Surrogate-model predictions

beta-Si3N4 (P63/m), Na on Si's site next to Ta on Si's site by ML-predicted HSE → pairing energy (EF = Ev + Eg/2, positive if bound) 2.07 eV
orthorhombic disilicon dinitride oxide, nitrogen-vacancy-assisted migration of nitrogen-site chlorine, q = +3 by surrogate r²SCAN → migration barrier 4.33 eV
SiO2 (P3221), N migration by the interstitial mechanism, α-quartz, charge +1 by surrogate HSE → migration barrier 1.7 eV
zinc-blende InP (F-43m), Sn on In's site next to interstitial N by surrogate HSE (remark: shallow levels aren't counted) → charge-state transition level (+/0) referenced to the VBM 0.43 eV